These calculated values have been blurred a little, so none is exact

HfO2 (space group Pca21), interstitial H in the first coordination shell of one Mg atom in place of a host Hf atom
functional: approximate HSE06
remark: the host may rearrange around Mg_Hf–H_i(+2); a lower state of Mg_Hf–H_i(+2) may be missing; the host may rearrange around Mg_Hf(+1)
binding energy (Fermi level at the host's own trapped hole's level): 0.48 eV

β-Ga2O3, Cl at a site normally held by O directly beside the Ca_Ga substitutional defect
functional: approximate HSE06
complex binding energy with E_F at mid-gap: 0.64 eV